Machine-learning estimates, not calculations

Within ML-r2SCAN+rVV10, body-centered tetragonal In(001) on orthorhombic CrB(111) is found to have a work of separation of 1.97 J m⁻².
Within ML-r2SCAN+rVV10, 4H SiC(0001)B on hexagonal Ba4Ta2O9(0001) is found to have a work of separation of 1.01 J m⁻².
Within ML-r2SCAN+rVV10, P21/c Sr2B2O5(101) on P-31m BaSb2O6(10-11) is found to have a work of separation of 0.93 J m⁻².
Fd-3m LaNi2(100) on Pnma SrCO3(101) was studied in ML-r2SCAN+rVV10 (remark: this method failed a lab check: work of separation), where its work of separation equals 1.15 J m⁻².
Within ML-r2SCAN+rVV10, fcc Pd(111) on monoclinic Ta6S(100) is found to have a work of separation of 4.55 J m⁻².
Within ML-r2SCAN+rVV10, fcc Co(111) on tetragonal Sr4As2O(001) (remark: this method failed a lab check: work of separation) is found to have a work of separation of 1.17 J m⁻².
Within ML-r2SCAN+rVV10, orthorhombic Nb5B6(010) on bcc Cr(111) is found to have a work of separation of 4.14 J m⁻².
cubic LaMg(110) on rhombohedral LaCuO3(11-20) was studied in ML-r2SCAN+rVV10, where its work of separation equals 7.98 J m⁻².
Within ML-r2SCAN+rVV10, orthorhombic ZrPtGe(001) on cubic ZnS(111)A (remark: this method failed a lab check: work of separation) is found to have a work of separation of 1.75 J m⁻².
γ′-Cu3Al(100) on hexagonal LaCu2(10-10) was studied in ML-r2SCAN+rVV10, where its work of separation equals 2.73 J m⁻².
Within ML-r2SCAN+rVV10, trigonal MgBe2N2(0001) on c-BN(111)A is found to have a work of separation of 1.83 J m⁻².
Within ML-r2SCAN+rVV10, L21 Co2FeAl(100) on orthorhombic Sb2Se3(100) (remark: this method failed a lab check: work of separation) is found to have a work of separation of 2.52 J m⁻².
tetragonal Th2N2Te(101) on cubic Ge(111) was studied in ML-r2SCAN+rVV10, where its work of separation equals 1.19 J m⁻².
rhombohedral TlBiTe2(0001) on rhombohedral Al2O3(0001) was studied in ML-r2SCAN+rVV10, where its work of separation equals 0.68 J m⁻².
Within ML-r2SCAN+rVV10, an Ir(111)/rock salt-type NaF(110) stack (remark: this method failed a lab check: a work of adhesion's change between two substrates) is found to have a work of separation of 0.6 J m⁻².
Within ML-r2SCAN+rVV10, cubic LaCd(111) on orthorhombic BaGeO3(001) (remark: this method failed a lab check: work of separation) is found to have a work of separation of 1.16 J m⁻².